Na2CrP2O7 in P-1, (01-2) surface, from the bulk band edges by ML-HSE06 => IP 5.38 eV
chalcopyrite ZnSnSb₂, (110) face, from the bulk band edges by ML-HSE06 => IP 4.77 eV